Calculated results with some random noise added

A C dopant on a Si site paired with a Si monovacancy in beta-N$_{4}$Si$_{3}$ (P6$_{3}$/m, #176) was studied in approximate HSE06 (remark: C_Si–v_Si(+1) can rearrange into a lower defect; the host may rearrange around C_Si–v_Si(+1); C_Si–v_Si can rearrange into a lower defect; v_Si can rearrange into a lower defect), where its binding energy (positive if they attract) (C_Si(+1) + v_Si(0) → C_Si–v_Si(+1)) equals 3.06 eV.
Within approximate HSE06, a H interstitial defect paired with a H interstitial defect in GaP is found to have a binding energy (positive if they attract) (between neutral defects) of 2.94 eV.